A fitted model's guesses for possibly hypothetical materials (not simulated directly):

| formula | space group | system | theory | remark | result |
|---|---|---|---|---|---|
| Sr2Ge3O8 | P21/c | Er on Sr's site | ML-HSE06 | further charges may be stable; 4f levels left out | E(1+/0) - E$_{VBM}$ 4.63 eV |
| calcium tellurite (CaTeO$_{3}$) | Pca2$_{1}$ | - | ML-r2SCAN | - | predicted band gap E$_{g}$ 3.83 eV |
| Sc$_{2}$WRh$_{5}$B$_{2}$ | P4/mbm | - | ML-r2SCAN | - | ΔE$_{f}$ -0.71 eV per atom |
| CaGdO$_{3}$ | Pnma | (310) surface plane | ML-r2SCAN+rVV10 | - | work function 5.35 eV |
| Pt$_{3}$Sn(111)/YAlO$_{3}$(010) | - | - | ML-r2SCAN+rVV10 with HSE06 band edges | - | n-type barrier height 4.48 eV |
| Bi$_{36}$TeO$_{3}$ | Im-3m | - | ML-PBEsol+SOC | - | electrical resistivity at 300 K 105 μΩ cm |
| Cs$_{2}$SnP$_{2}$ | Ibam | - | ML-r2SCAN | - | electronic part of the relative permittivity (ε$_{el}$) 5.30 |
| two-layer MnCl$_{2}$ | - | - | ML-r2SCAN+rVV10 | this method failed a lab check | ideal work of separation 0.188 J/m^2 |
| Ba3Y3SbP2O14 | P321 | - | ML-r2SCAN+U | without LO-TO splitting | highest Γ-point phonon frequency 990 cm⁻¹ |
| CsTl$_{2}$AgF$_{4}$ | Cmcm | - | ML-r2SCAN+rVV10 | - | hole mass 1.68 m_e |
| Ba$_{3}$(GaO$_{3}$)As | P6$_{3}$/mmc | gallium vacancy ($\mathrm{V_{Ga}}$), at the chemical potential limit most favorable to the defect | ML-r2SCAN with HSE06 band edges | further charges may be stable | formation energy with the Fermi level at midgap 2.45 eV |
| amorphous Ga44Mg35Ta21 oxynitride with 23% N | - | - | an ML model of a learned potential | - | mass density 5.08 g/cm³ |
| Ni6Ga2O9 | R-3 | - | ML-r2SCAN+U+rVV10 | - | effective mass of electrons 0.35 m_e |
| orthorhombic Co$_{2}$Si(001) on top of perovskite YScO$_{3}$(001) | - | - | ML-r2SCAN+rVV10 with HSE06 band edges | this method failed a lab check | n-type barrier height 2.88 eV |
| CuZn(110)/α-cristobalite-structured SiO$_{2}$(101) | - | - | ML-r2SCAN+rVV10 with HSE06 band edges | - | n-type barrier height 3.99 eV |
| Sb2SeBr4 | P1 | (101) surface | ML-r2SCAN+rVV10 | - | surface energy per unit area 0.16 J/m^2 |
| NiS2O6F2 | P-3 | - | ML-HSE06 | - | electronic part of the relative permittivity (ε$_{el}$) 2.33 |
| β-ZrMo$_{2}$O$_{8}$(11-1) with a tetragonal Ba$_{2}$Nb$_{5}$O$_{9}$(001) overlayer | - | - | ML-r2SCAN+rVV10 | this method failed a lab check | work of separation W$_{sep}$ 1.56 J/m^2 |
| Os(0001)–ML SnSe interface | - | - | ML-r2SCAN+rVV10 with HSE06 band edges | this method failed a lab check | n-type barrier height 0.72 eV |
| Hf$_{2}$B$_{3}$ | C2/m | - | ML-r2SCAN | - | predicted band gap E$_{g}$ 0.00 eV |
| Ir2CdSnSe2N2 | P21 | - | ML-r2SCAN | - | ΔE$_{f}$ -0.12 eV per atom |
| MgHfF$_{6}$ | Fm-3m | - | ML-PBE0 | without LO-TO splitting | highest Γ-point phonon frequency 654 cm⁻¹ |
| MgTa$_{2}$CuTePd$_{5}$ | R3 | - | ML-r2SCAN | - | K$_{0}$ 141 GPa |
| Td-WTe$_{2}$(001) on top of tetragonal CuGaS$_{2}$(103) | - | - | ML-r2SCAN+rVV10 with HSE06 band edges | this method failed a lab check | n-type barrier height 1.19 eV |